monoclinic Sc2NbC2 (C2/m, monoclinic), (112) face by an ML model of the study of adsorption in HSE06+D4 (starting from r2SCAN's structures) => HSE06-D4 adsorption energy of H2O -1.27 eV
tetragonal ordered Mg0.5Hg0.5Se (I-42d, tetragonal), H_i center by ML-DD-RSH-CAM (remark: further charges may be stable) => charge-state transition level (+/0) referenced to the VBM 2.11 eV
YInGa (P63/mmc) by ML-r2SCAN+rVV10 => bulk modulus B 72 GPa
Ca2MgSi3Ag6Se12 (P-1) by ML-r2SCAN+rVV10 => average electron effective mass 0.224 m_e